Surrogate-model predictions for materials that may not exist (not simulated directly).

Q: What does ML-r2SCAN give for HfTi2O6 [C2/c]?
A: The Frohlich constant for electrons is 4.6.

Task: estimate the ML-r2SCAN+rVV10 and r2SCAN result for In2Po5 [I4/m].
Answer: Frohlich constant for electrons 0.280

Q: What does ML-r2SCAN give for MgAu2O4 [I41/a]?
A: The Frohlich constant for electrons is 2.04.

Q: What does ML-r2SCAN give for Ca2ZnSi2O7 [P-421m]?
A: The Frohlich constant for electrons is 2.90.

Task: estimate the ML-r2SCAN+rVV10 and r2SCAN result for Sr3CdB8S16 [P2].
Answer: Frohlich constant for electrons 2.23

Q: What does ML-r2SCAN give for ZrGeO3 [R-3]?
A: The Frohlich constant for electrons is 3.07.

Task: estimate the ML-r2SCAN result for Be5Si2N6 [Pmm2].
Answer: Frohlich constant for electrons 0.96

Q: What does ML-r2SCAN give for C6H6BrNO2 [P21/c]?
A: The Frohlich constant for electrons is 5.2.

Q: What does ML-r2SCAN give for KAg3S2 [C2/m]?
A: The Frohlich constant for electrons is 1.05.

Task: estimate the ML-r2SCAN result for Na2Sr3Si3O10 [C2/c].
Answer: Frohlich constant for electrons 2.99

Task: estimate the ML-r2SCAN result for Ca2Nb2O7 [Cmc2_1].
Answer: Frohlich constant for electrons 4.1

Task: estimate the ML-r2SCAN result for CsAgTa2H4S2O6 [P-1].
Answer: Frohlich constant for electrons 6.7